Surrogate-model predictions

Calculations on a film of Ti2AlN(0001) on hexagonal C(0001) with ML-r²SCAN+rVV10 yield a work of interfacial separation of 2.01 J/m².
With ML-r²SCAN+rVV10, we obtain for a film of TiAlN2(001) [rock salt (100)] on K2Te(111) (remark: this method failed a lab check: work of separation) a work of interfacial separation of 0.36 J/m².
Calculations on a film of YPd3(100) on SrHfO3(101) with ML-r²SCAN+rVV10 (remark: this method failed a lab check: work of separation) yield a work of interfacial separation of 2.46 J/m².
With ML-r²SCAN+rVV10, we obtain for a film of NiSi2(111) on TaS3(10-1) a work of interfacial separation of 0.38 J/m².
With ML-r²SCAN+rVV10, we obtain for a film of Ru(10-11) on Y3TaO7(110) (remark: this method failed a lab check: work of separation) a work of interfacial separation of 1.97 J/m².
With ML-r²SCAN+rVV10, we obtain for P63/mmc YSF(10-10) on Pnma Nd2S3(101) a work of interfacial separation of 0.9 J/m².
Calculations on a film of TmTl(111) on ZrTe(10-11) with ML-r²SCAN+rVV10 yield a work of interfacial separation of 1.98 J/m².
Calculations on I4/mcm CuAl2(101) on R-3m RbTmS2(10-14) with ML-r²SCAN+rVV10 (remark: this method failed a lab check: work of separation) yield a work of interfacial separation of 0.97 J/m².